Neural-network predictions for real and hypothetical materials (not calculations)

SnMo/a-ZrO2 interface, with 2 interfacial O atoms per nm²; ML-r²SCAN (remark: a learned potential made the glass; this method failed a lab check); EWF 4.4 eV
largely disordered Hf3Ca/a-HfO2 interface; ML-r²SCAN (remark: a learned potential made the glass; this method failed a lab check); EWF 3.4 eV
BaV/a-SiO2 interface; ML-r²SCAN (remark: a learned potential made the glass; this method failed a lab check); EWF 2.8 eV
largely disordered MoNi/a-ZrO2 interface; ML-r²SCAN (remark: a learned potential made the glass; this method failed a lab check); EWF 4.1 eV